Values estimated by a neural network for real and hypothetical materials (not calculations)

According to ML-r²SCAN, a crystalline Ag3Pt gate on a-HfSiO4 (remark: a learned potential made the glass) has a unrelaxed work of separation of 0.45 J/m².
According to ML-r²SCAN, BeHf on amorphous ZrO2 with 4.5 O/nm² between them (remark: a learned potential made the glass) has a unrelaxed work of separation of 4.01 J/m².